A machine-learned model estimated all of the following values to approximate the stated functional; they are not calculations or measurements. Some random noise has been added.

Our ML-predicted HSE06 estimate of the pair binding strength (energy by which the neutral pair lies below its separate neutral constituents) for the Mo_Zr substitutional defect in the first coordination shell of an extra Ti atom between lattice sites in ZrO2 (P21/c) is 4.7 eV.
Entry for the 1NN complex of a single Cu atom replacing Zn with Hf at an interstitial site in zinc-blende ZnTe (remark: all defects neutral): ML-predicted HSE06 pair binding energy = 2.5 eV.
Question: For an interstitial B atom next to the Sc interstitial in GaN (P63mc), what is the association energy (energy released on pairing, with all species neutral) in ML-predicted HSE06? Answer: 0.7 eV.
With the ML-predicted r2SCAN functional, the energy of segregation (dopant at the optimal interface site minus dopant in the semiconductor) for a single C atom replacing Si at the SiGe(001) face beneath a layer of Eu (bcc) (remark: an idealized interface) works out to -1.84 eV.
Next is Cr at an interstitial site trapped by a single Ga4V defect in Ge (Fd-3m), where ML-predicted HSE06 puts the interstitial trapping energy (energy before capture minus energy after, neutral charge states throughout) at 2.28 eV.
The ML-predicted r2SCAN prediction for the bulk-to-interface transfer energy (dopant energy at the best interface site minus that in the semiconductor) of one Li atom in an interstitial position at the interface between LaZn and Si(001) (remark: an idealized interface) is -0.3 eV.
The incremental binding energy (separate cluster and interstitial minus the combined complex, all neutral) for a vacancy with one In on neighbouring lattice sites in silicon with a single Co interstitial attached, according to ML-predicted HSE06, is 2.49 eV.
Next is the complex formed when one H atom in an interstitial position joins a monovacancy with one Be substituted in its first shell in Si, where ML-predicted HSE06 puts the capture energy (drop in energy on adding one neutral interstitial to the neutral cluster) at about 2.8 eV.
At the ML-predicted HSE06 level, the pairwise binding energy for the first-neighbour pair formed by a single Cu atom replacing In and an extra W atom between lattice sites in zinc-blende InP (remark: all defects neutral) is 2.1 eV.
The ML-predicted HSE06 value of the neutral-state binding energy for the first-neighbour pair formed by the As_Se substitutional defect and a single Pd atom replacing W in monolayer WSe2 is about 1.6 eV.
With exchange and correlation described by ML-predicted r2SCAN, the solute segregation energy (energy with the dopant at its preferred interface site less that with it in the semiconductor) for As at a site normally held by Ge at the buried interface of amorphous Al0.8Y0.2O1.5-covered Ge(001) (remark: an idealized interface; a learned potential made the glass) is -0.6 eV.
The ML-predicted HSE06 pair binding energy for the nearest-neighbour configuration of Ag substituting for B and substitutional P on the N site in bulk hexagonal BN (remark: all defects neutral) is 3.1 eV.
For As occupying one Si site at the interface between ZrPt3 and Si(111) (remark: an idealized interface), the interface segregation energy (referenced to the dopant inside the semiconductor, negative if the best interface site attracts it) expected from ML-predicted r2SCAN is -1.0 eV.
The value we adopt for the ML-predicted r2SCAN+rVV10 relaxed work of separation of the Sb(0001)/Ta-ended Ta2N(0001) (ε-Fe2N structure) interface with a sheet density of 5.5e14 S atoms per cm² (remark: this method has passed no lab check, and failed one on pairs that react) is about 0.6 J/m².
If ML-predicted HSE06 is used for S occupying one P site with an extra Na atom between lattice sites as its nearest neighbour in zinc-blende GaP (remark: all defects neutral), the resulting pairwise binding energy is 0.5 eV.
With exchange and correlation described by ML-predicted r2SCAN, the work of adhesion (energy per area to part the interface into relaxed surfaces, leaving the impurity where the energy is lower) for Au(111) on IrO2(110) (rutile structure) with F at a dose of 1.3e15 cm^-2 where the two meet (remark: not checked against measurements) is 1.8 J/m².
The ML-predicted HSE06 data give the complex binding energy (sum of the two neutral formation energies minus that of the neutral pair) for substitutional Bi on the O site directly beside a single Pd interstitial in Al2O3 (R-3c) as 5.2 eV.
